Machine-learning estimates, not calculations

Task: estimate the ML-HSE06 result for Ca replacing Ga complexed with a Fe interstitial (Ca_Ga–Fe_i) in cubic GaP.
Answer: binding energy (positive if they attract) (between neutral defects) 1.75 eV

Task: estimate the estimated HSE06 result for Ta replacing Zr complexed with a Cr interstitial (Ta_Zr–Cr_i) in monoclinic ZrO2.
Answer: binding energy (positive if they attract) (Fermi level at the conduction band's bottom) 0.5 eV

Task: estimate the ML-estimated HSE06 result for Al replacing Ge complexed with Br replacing O (Al_Ge–Br_O) in α-quartz GeO2 (P3121).
Answer: binding energy (positive if they attract) (Al_Ge(+1) + Br_O(+1) → Al_Ge–Br_O(+2)) 0.41 eV

Task: estimate the ML-estimated HSE06 result for As replacing Ga complexed with In replacing Ga (As_Ga–In_Ga) in zinc-blende GaSb.
Answer: binding energy (positive if they attract) (As_Ga(0) + In_Ga(0) → As_Ga–In_Ga(0)) 0.1 eV

Task: estimate the ML-HSE06 result for Li replacing Al complexed with Si replacing Al (Li_Al–Si_Al) in alpha-Al2O3.
Answer: binding energy (positive if they attract) (between neutral defects) 7.26 eV

Task: estimate the ML-estimated HSE06 result for Cu on Ga's site next to Sc on Ga's site in β-Ga2O3 (C2/m).
Answer: binding energy (positive if they attract) (Fermi level at mid-gap) 0.09 eV

Q: What does surrogate HSE06 give for Mn on Hf's site next to interstitial C in monoclinic HfO2 (P21/c)?
A: The binding energy (positive if they attract) (Mn_Hf(-2) + C_i(0) → Mn_Hf–C_i(-2)) is 1.15 eV.

Q: What does surrogate HSE06 give for a substitutional Al atom complexed with a substitutional Sc atom (Al_C–Sc_C) in diamond (C)?
A: The binding energy (positive if they attract) (Al_C(-1) + Sc_C(-1) → Al_C–Sc_C(-2)) is -2.43 eV.